These calculated values have been blurred a little, so none is exact

## 4H-SiC, fluorine substituting for carbon next to a P_C substitution
approximate HSE06 results
binding energy (positive if they attract) (F_C(-1) + P_C(+1) → F_C–P_C(0)): 1.63 eV

## diamond-cubic Ge [Fd-3m], Si on the Ge site paired with interstitial Li
approximate HSE06 results
binding energy at E_F = the valence band's top: -0.17 eV

## θ-Al2O3, N occupying one O site as a nearest neighbour of a single Si atom replacing Al
approximate HSE06 results
fixed-charge binding energy for N_O(-1) + Si_Al(+1) → N_O–Si_Al(0): 1.18 eV

## cubic BN, Si at a site normally held by B paired with interstitial H at nearest-neighbour distance
approximate HSE06 results
binding energy (positive if they attract) (Si_B(+1) + H_i(+1) → Si_B–H_i(+2)): -0.76 eV

## molybdenite (MoS2) [P63/mmc], nearest-neighbor pair of a vacant Mo site and substitutional W on the Mo sublattice
approximate HSE06 results
binding energy (attraction positive) for W_Mo(0) + v_Mo(0) → W_Mo–v_Mo(0): -0.19 eV

## wurtzite BeO [P63mc], fluorine at an oxygen site beside boron substituting for beryllium
approximate HSE06 results
remark: B_Be–F_O(-3) can rearrange into a lower defect; B_Be–F_O can rearrange into a lower defect
binding energy (positive if they attract) (B_Be(-2) + F_O(-1) → B_Be–F_O(-3)): 2.58 eV

## silicon, Bi on Si's site next to interstitial H
approximate HSE06 results
pair binding energy at total charge 0: 1.32 eV

## monoclinic ZrO2, F substituting for O paired with substitutional Ti on the Zr sublattice
approximate HSE06 results
remark: the host may rearrange around Ti_Zr(+2)
pair binding energy for a Fermi level at the host's own trapped hole's level: -0.08 eV

## Hf0.5Zr0.5O2 in hafnia's polar orthorhombic form, with Hf and Zr in alternate (001) planes, Sr_Hf-Y_Hf pair
approximate HSE06 results
remark: the host may rearrange around Sr_Hf(+1)
association energy for Sr_Hf(+1) + Y_Hf(-1) → Sr_Hf–Y_Hf(0): 0.46 eV

## zinc-blende GaSb [F-43m], 1NN complex of the Be_Ga substitutional defect with one H atom in an interstitial position
approximate HSE06 results
binding energy (Fermi level at mid-gap): 0.55 eV

## β-Si3N4, complex of a vacant silicon site and interstitial hydrogen
approximate HSE06 results
remark: v_Si can rearrange into a lower defect
pair binding energy for a Fermi level at mid-gap: 4.12 eV

## monoclinic HfO2 [P21/c], substitutional barium on the hafnium sublattice paired with a hydrogen interstitial
approximate HSE06 results
binding energy (positive if they attract) (Fermi level at the conduction band's bottom): 0.12 eV

## cubic ZnS, nearest-neighbor pair of a H atom at an interstitial site and a H interstitial
approximate HSE06 results
pair binding energy for a Fermi level at the valence band's top: -0.64 eV

## w-AlN, N interstitial beside a Ge atom occupying an Al site
approximate HSE06 results
binding energy when E_F lies at mid-gap: 0.56 eV

## tetragonal SrTiO3, vacancy on the Sr site beside a V_O vacancy
approximate HSE06 results
remark: sensitive to the host's soft mode; the perfect host can distort, which the reference lacks; the host may rearrange around v_O–v_Sr(+2); the host may rearrange around v_Sr(0)
binding energy (positive if they attract) (v_O(+2) + v_Sr(0) → v_O–v_Sr(+2)): -0.48 eV

## zinc-blende ZnSe, nearest-neighbour configuration of the Se monovacancy and Al on the Zn sublattice
approximate HSE06 results
binding energy of the pair in charge state +3: -1.5 eV

## 2H-WS2 [P63/mmc], nearest-neighbour pair of the O-on-S substitution and the V_W defect
approximate HSE06 results
binding energy associated with O_S(0) + v_W(-2) → O_S–v_W(-2): 0.47 eV

## hexagonal La2O3 [P-3m1], O_i-O_i pair
approximate HSE06 results
remark: the host may rearrange around O_i(+2)
binding energy at E_F = the host's own trapped hole's level: -1.94 eV

## alpha-GaN, nearest-neighbor pair of substitutional In on the Ga sublattice and Be replacing a Ga atom
approximate HSE06 results
binding energy, neutral complex from neutral partners: 0.32 eV

## bixbyite In2O3 [Ia-3], one Si atom in place of a host In atom with the Hf-on-In substitution as its nearest neighbour
approximate HSE06 results
binding energy (positive if they attract) (Fermi level at the host's own trapped hole's level): -0.04 eV

## wurtzite ZnO [P63mc], Cu on Zn's site next to In on Zn's site
approximate HSE06 results
binding energy (positive if they attract) (between neutral defects): 0.44 eV

## zinc-blende GaP, Mg_Ga-Zn_Ga pair
approximate HSE06 results
binding energy of the complex formed via Mg_Ga(-1) + Zn_Ga(-1) + h⁺ → Mg_Ga–Zn_Ga(-1): 0.36 eV

## zinc-blende GaAs, complex of B substituting for Ga and a Li_i interstitial
approximate HSE06 results
E_B (neutral): 0.43 eV

## cubic diamond (C), N_C-N_C pair
approximate HSE06 results
binding energy of the pair in charge state +1: 1.82 eV